# Approximate values from a learned model for materials that may not exist

| formula | symmetry | system | theory | result |
|---|---|---|---|---|
| monoclinic lead antimonide (Pb5Sb4) | C2/m | (201)-oriented surface | ML-r2SCAN+rVV10 | E_vac − EF 4.03 eV |
| triclinic barium cobalt silicide (BaCoSi) | P1 | - | ML-r2SCAN | unscreened plasma frequency ωp from the r²SCAN functional 1.61 eV |
| rhombohedral hafnium tungsten carbide (HfW4C5) | R-3m | (01-15)-oriented surface | ML-r2SCAN | surface formation energy 3.32 J/m² |
| LaZrTi4Si7 | C2 | - | ML-r2SCAN | resistivity ρ at 300 K 61 μΩ-cm |